# Learned estimates of DFT results for known or invented materials (not calculations)

CoSn (0001) grown on CaCrO4 (100) / ML-r2SCAN+rVV10 (remark: this method failed a lab check) / work of separation: 1.38 J/m²
Nb3B4 (001) grown on ScNbO4 (010) / ML-r2SCAN+rVV10 (remark: this method failed a lab check) / work of separation: 2.24 J/m²
Sr2Nb5O9 (001) grown on Si (111), lattice match 2 / ML-r2SCAN+rVV10 (remark: this method failed a lab check) / work of separation: 1.62 J/m²
PrHg (110) grown on Ba2NF (01-12), lattice match 2 / ML-r2SCAN+rVV10 (remark: this method failed a lab check) / work of separation: 0.85 J/m²
InSiTe3 (0001) grown on cubic TaN (100) / ML-r2SCAN+rVV10 (remark: this method failed a lab check) / work of separation: 1.01 J/m²
WC (10-10) grown on SrHg (100) / ML-r2SCAN+rVV10 (remark: this method failed a lab check) / work of separation: 2.22 J/m²
NbC (100) grown on CdP2 (100) / ML-r2SCAN+rVV10 (remark: this method failed a lab check) / work of separation: 0.87 J/m²
Ag3PS4 (110) grown on In2O3 (100) / ML-r2SCAN+rVV10 (remark: this method failed a lab check) / work of separation: 1.02 J/m²
rock-salt NbN (100) grown on rhombohedral Al2O3 (01-12), lattice match 3 / ML-r2SCAN+rVV10 (remark: this method failed a lab check) / work of separation: 1.48 J/m²
NaI (110) grown on SrS (100) / ML-r2SCAN+rVV10 (remark: this method failed a lab check) / work of separation: 0.37 J/m²
NbGa3 (101) grown on BaZnO2 (01-12) / ML-r2SCAN+rVV10 (remark: this method failed a lab check) / work of separation: 1.88 J/m²
YSe (100) grown on LaSe (100), lattice match 2 / ML-r2SCAN+rVV10 (remark: this method failed a lab check) / work of separation: 0.87 J/m²
CaO2 (001) grown on Cu2CdSnS4 (001) / ML-r2SCAN+rVV10 (remark: this method failed a lab check) / work of separation: 0.46 J/m²
Pm-3m TmMg(100) on Pnma Cs2S(001) / ML-r2SCAN+rVV10 (remark: this method failed a lab check) / work of separation: 0.59 J/m²
BeS (110) grown on AgInSe2 (110) / ML-r2SCAN+rVV10 (remark: this method failed a lab check) / work of separation: 0.29 J/m²
C2/m CuAl(001) on I4/mmm K2MgH4(001) / ML-r2SCAN+rVV10 (remark: this method failed a lab check) / work of separation: 0.84 J/m²
PbTi3O7 (001) grown on trigonal La2O3 (0001), lattice match 3 / ML-r2SCAN+rVV10 (remark: this method failed a lab check) / work of separation: 1.56 J/m²
Pnma Ni2Ge(100) on P4/nmm LaCuOS(001) / ML-r2SCAN+rVV10 (remark: this method failed a lab check) / work of separation: 2.10 J/m²
P-3m1 Ge2Sb2Te5(0001) on P-3c1 Mg4Nb2O9(0001), fit 2 / ML-r2SCAN+rVV10 (remark: this method failed a lab check) / work of separation: 0.37 J/m²
CaB2O4 (001) grown on trigonal SiO2 (10-10) / ML-r2SCAN+rVV10 (remark: this method failed a lab check) / work of separation: 1.91 J/m²
GaF3 (01-12) grown on TaO2 (100) / ML-r2SCAN+rVV10 (remark: this method failed a lab check) / work of separation: 2.06 J/m²
Cr2AlC (0001) grown on CaGeN2 (001) / ML-r2SCAN+rVV10 (remark: this method failed a lab check) / work of separation: 3.43 J/m²
Ba2CaWO6 (112) grown on SrO (100) / ML-r2SCAN+rVV10 (remark: this method failed a lab check) / work of separation: 0.87 J/m²
Rh (100) grown on Ti2AlC (0001), lattice match 2 / ML-r2SCAN+rVV10 (remark: this method failed a lab check) / work of separation: 6.48 J/m²
NaAlF4 (010) grown on P2O5 (100) / ML-r2SCAN+rVV10 (remark: this method failed a lab check) / work of separation: 0.20 J/m²
Im-3m Li(110) on Pnma Ca2Si(001) / ML-r2SCAN+rVV10 (remark: this method failed a lab check) / work of separation: 1.02 J/m²
Y5Si3 (10-10) grown on PtSn (10-11) / ML-r2SCAN+rVV10 (remark: this method failed a lab check) / work of separation: 3.29 J/m²
orthorhombic perovskite BaTiO3 (010) grown on CuGaTe2 (103) / ML-r2SCAN+rVV10 (remark: this method failed a lab check) / work of separation: 0.81 J/m²
TiN (100) grown on TiTe2 (0001) / ML-r2SCAN+rVV10 (remark: this method failed a lab check) / work of separation: 0.96 J/m²
ZrOS (110) grown on CuSe2 (010) / ML-r2SCAN+rVV10 (remark: this method failed a lab check) / work of separation: 0.59 J/m²
HfSi (110) grown on SnTe (110) / ML-r2SCAN+rVV10 (remark: this method failed a lab check) / work of separation: 1.36 J/m²
Tm2O3 (110) grown on AlF3 (10-14) / ML-r2SCAN+rVV10 (remark: this method failed a lab check) / work of separation: 1.87 J/m²